Surrogate-model predictions

## monoclinic HfO2, Sn replacing a Hf atom next to interstitial H
ML-HSE06 results
reaction energy gain for Sn_Hf(0) + H_i(-1) → Sn_Hf–H_i(-1): 0.41 eV

## low quartz (SiO2), nearest-neighbor pair of a K_i interstitial and a Fe interstitial
surrogate HSE06 results
binding energy (positive if they attract) (between neutral defects): 1.26 eV

## cubic Sc2O3, tantalum substituting for scandium paired with titanium replacing a scandium atom
estimated HSE06 results
binding energy for Ta_Sc(+1) + Ti_Sc(0) → Ta_Sc–Ti_Sc(+1): 0.43 eV

## h-BN (P63/mmc), La on B's site next to Ta on B's site
ML-estimated HSE06 results
binding energy (positive if they attract) (Fermi level at the conduction band's bottom): 1.04 eV